Surrogate-model predictions

compound	space group	system	theory	remark	result
ZrSiO4	I41/amd	beryllium replacing a silicon atom next to iodine substituting for oxygen	ML-HSE06	shallow levels aren't counted	energy of the +4/+3 transition above the valence band top 0.54 eV
β-Ga2O3	-	F_O substitution beside As on the Ga site	estimated HSE06	shallow levels aren't counted	+3/+1 level relative to the VBM 2.17 eV
cubic BAs	F-43m	N_As substitution next to a Cu interstitial	ML-HSE06	shallow levels aren't counted	(+1/0) level measured from the valence band maximum 0.82 eV
wurtzite AlN	-	complex of Cd substituting for Al and Hf at an Al site	ML-predicted HSE06	shallow levels aren't counted	+1/0 ionization level above the VBM 0.44 eV
4H-SiC	P63mc	Bi occupying one Si site paired with the Al-on-C substitution at nearest-neighbour distance	ML-estimated HSE06	shallow levels aren't counted	+2/+1 level, VBM-referenced 0.46 eV
HfZrO4	Pc	one Ag atom in place of a host Hf atom in the first coordination shell of the Si-on-Hf substitution, an ordered alloy	ML-HSE06	shallow levels aren't counted	E(-3/-5) − E_VBM 5.49 eV
rutile SnO2	-	As_O substitution next to a Li_i interstitial	surrogate HSE06	shallow levels aren't counted	ε(+4/+2) referenced to the valence band edge 1.04 eV
cubic Sc2O3	Ia-3	W on Sc's site next to interstitial Cl	ML-estimated HSE06	shallow levels aren't counted	thermodynamic -2/-3 level above the valence band 5.61 eV
zinc-blende AlAs	-	substitutional Sr on the Al site and interstitial Cr on neighbouring sites	estimated HSE06	shallow levels aren't counted	position of the +1/0 level above the VBM 0.79 eV
hafnon, HfSiO4	-	substitutional Ge on the Si site and Nb on the Si sublattice side by side	ML-HSE06	shallow levels aren't counted	(-2/-3) level measured from the valence band maximum 6.23 eV
α-quartz SiO2	-	Be substituting for Si in the first coordination shell of substitutional Ca on the Si site	ML-HSE06	shallow levels aren't counted	location of ε(0/-1) above the valence band edge 2.67 eV
HfO2	Pca21	F on O's site next to interstitial Mn	ML-estimated HSE06	shallow levels aren't counted	ε(-2/-3) referenced to the valence band edge 5.74 eV
alpha-quartz GeO2	-	Ga on Ge's site next to interstitial Li	ML-estimated HSE06	shallow levels aren't counted	+1/0 level, VBM-referenced 0.57 eV
α-Al2O3	R-3c	Se_O-Zr_Al pair	estimated HSE06	shallow levels aren't counted	position of the 0/-1 level above the VBM 7.01 eV
monoclinic ZrO2	-	Co at an interstitial site directly beside interstitial O	ML-predicted HSE06	shallow levels aren't counted	+3/+2 level relative to the VBM 1.24 eV
diamond	-	Cu at an interstitial site adjacent to the Al_C substitutional defect	estimated HSE06	shallow levels aren't counted	0/-1 level relative to the VBM 4.77 eV
fluorite CeO2	-	C_O substitutional defect immediately neighbouring Lu on the Ce sublattice	ML-estimated HSE06	shallow levels aren't counted	position of the +5/+3 level above the VBM 2.02 eV
2H-MoS2	P63/mmc	substitutional As on the Mo sublattice paired with Se substituting for S	surrogate HSE06	shallow levels aren't counted	ε(0/-1) above the valence band maximum 0.26 eV
Si2N2O	Cmc21	first-neighbour pair formed by S occupying one O site and Mn occupying one Si site	estimated HSE06	shallow levels aren't counted	thermodynamic +2/+1 level above the valence band 0.53 eV
crystalline InGaZnO4, with Ga and Zn ordered in rows	-	complex of the O_i defect and Lu at a site normally held by Ga at nearest-neighbour separation	ML-predicted HSE06	shallow levels aren't counted	thermodynamic 0/-2 level above the valence band 2.58 eV
h-BN	P63/mmc	nearest-neighbour configuration of Al at a site normally held by B and one Na atom in an interstitial position	ML-estimated HSE06	shallow levels aren't counted	energy of the +1/-1 transition above the valence band top 3.85 eV
rutile TiO2	-	Re occupying one Ti site in the first coordination shell of a vacant O site	ML-HSE06	shallow levels aren't counted	energy of the +4/+3 transition above the valence band top 2.31 eV
bixbyite In2O3	-	K interstitial as a nearest neighbour of an extra O atom between lattice sites	ML-estimated HSE06	shallow levels aren't counted	transition level above valence band (+2/+1) 0.56 eV
SiGe, ordered as zinc blende (the real alloy is random)	-	Ag on Si's site next to Ga on Si's site	surrogate HSE06	shallow levels aren't counted	energy of the 0/-1 transition above the valence band top 0.22 eV